Surrogate-model predictions

{"compound": "corundum (Al₂O₃)", "system": "complex of F in an interstitial position and Zn substituting for Al", "method": "surrogate HSE06 hybrid DFT", "binding energy (Zn_Al⁻ + Fᵢ⁰ ⇌ (Zn_Al-Fᵢ)⁻, isolated defects minus complex) [eV]": 0.35}